Surrogate-model predictions for materials that may not exist (not calculations)

Compound  Method  Remark  Formation energy per atom (ΔE$_f$) [eV/atom]
amorphous Si54Mg25Cu21 oxynitride with 20% N  ML-r²SCAN  a learned potential made the glass  -2.3
Sb-Te-Ga glass (22 at.% Te and 17 at.% Ga, balance Sb)  ML-r²SCAN+D3  a learned potential made the glass  -0.1
SiYON glass (29.5 at.% Si, 7.8 at.% Y, 46.4 at.% O and 16.3 at.% N)  ML-r²SCAN  a learned potential made the glass  -2.5
amorphous As91Ta9 oxide  ML-r²SCAN  a learned potential made the glass  -1.9
silicon strontium tantalum oxide glass (Si$_{0.55}$Sr$_{0.28}$Ta$_{0.17}$O$_{1.805}$)  ML-r²SCAN  a learned potential made the glass  -3.1
Se-Te-Ge glass (27 at.% Te and 18 at.% Ge, balance Se)  ML-r²SCAN+D3  a learned potential made the glass  -0.1
Te-S-Si glass (38 at.% S and 14 at.% Si, balance Te)  ML-r²SCAN+D3  a learned potential made the glass  -0.2
amorphous Sb69Y31 oxynitride with 32% N  ML-r²SCAN  a learned potential made the glass  -1.7
lanthanum silicon aluminum oxide glass (La$_{0.58}$Si$_{0.28}$Al$_{0.14}$O$_{1.64}$)  ML-r²SCAN  a learned potential made the glass  -3.5
TaGaYON glass (17.9 at.% Ta, 15.7 at.% Ga, 2.9 at.% Y, 45.1 at.% O and 18.4 at.% N)  ML-r²SCAN  a learned potential made the glass  -2.2
amorphous Al86La14 oxide  ML-r²SCAN  a learned potential made the glass  -3.2
Si-Al-O glass (cation ratio Si:Al = 78:22)  ML-r²SCAN  a learned potential made the glass  -2.9
amorphous Ge16Si4Te63S17  ML-r²SCAN+D3  a learned potential made the glass  0.0
amorphous La63Si37 oxynitride with 12% N  ML-r²SCAN  a learned potential made the glass  -3.2
SiAlON glass (20.6 at.% Si, 16.2 at.% Al, 58.8 at.% O and 4.4 at.% N)  ML-r²SCAN  a learned potential made the glass  -2.8
Ge-Te glass (39 at.% Te, balance Ge)  ML-r²SCAN+D3  a learned potential made the glass  0.1
amorphous As46Ga8Si30Te16  ML-r²SCAN+D3  a learned potential made the glass  -0.1
Si-Y-O glass (cation ratio Si:Y = 93:7)  ML-r²SCAN  a learned potential made the glass  -3.0
amorphous Si58Ta25Y17 oxide  ML-r²SCAN  a learned potential made the glass  -3.1
silicon lanthanum magnesium oxide glass (Si$_{0.51}$La$_{0.27}$Mg$_{0.22}$O$_{1.645}$)  ML-r²SCAN  a learned potential made the glass  -3.2
amorphous Ga9Sb7As5Se79  ML-r²SCAN+D3  a learned potential made the glass  -0.1
Te-As glass (14 at.% As, balance Te)  ML-r²SCAN+D3  a learned potential made the glass  0.1
amorphous As12Ga10S78  ML-r²SCAN+D3  a learned potential made the glass  -0.1
aluminum magnesium tantalum oxide glass (Al$_{0.47}$Mg$_{0.31}$Ta$_{0.22}$O$_{1.565}$)  ML-r²SCAN  a learned potential made the glass  -3.0
amorphous Ti57As39La4 oxynitride with 37% N  ML-r²SCAN  a learned potential made the glass  -1.8
Ge-Te-Si-Se glass (33 at.% Te, 16 at.% Si and 15 at.% Se, balance Ge)  ML-r²SCAN+D3  a learned potential made the glass  0.0
amorphous Te56Mg37Ta7 oxide  ML-r²SCAN  a learned potential made the glass  -2.0
Se-As-Si glass (26 at.% As and 7 at.% Si, balance Se)  ML-r²SCAN+D3  a learned potential made the glass  -0.1
S-Sb-Ge glass (34 at.% Sb and 16 at.% Ge, balance S)  ML-r²SCAN+D3  a learned potential made the glass  -0.2
Se-Ge-Ga glass (30 at.% Ge and 17 at.% Ga, balance Se)  ML-r²SCAN+D3  a learned potential made the glass  -0.3
amorphous Si77Sr19Ti4 oxynitride with 38% N  ML-r²SCAN  a learned potential made the glass  -2.3
Si-La-O glass (cation ratio Si:La = 77:23)  ML-r²SCAN  a learned potential made the glass  -3.1